Surrogate-model predictions

crystal & theory & remark & W$_{sep}$ [J m-2] \\
\hline
Be(0001) bonded to rutile-type SiO$_2$(100) & ML-r2SCAN+rVV10 & this method failed a lab check: a work of adhesion's change between two substrates & 0.15 \\
WSi$_2$(101)/Ta$_3$B$_2$(111) junction & ML-r2SCAN+rVV10 & - & 4.31 \\